ML-r²SCAN+rVV10 with HSE06 band edges gives single-layer PbI₂ on a Pt₃Sn(111) electrode (remark: this method failed a lab check) an electron barrier of 0.56 eV.

ML-r²SCAN+rVV10 with HSE06 band edges gives single-layer PbI₂ on a ZrN(100) electrode (remark: this method failed a lab check) an electron barrier of 0.45 eV.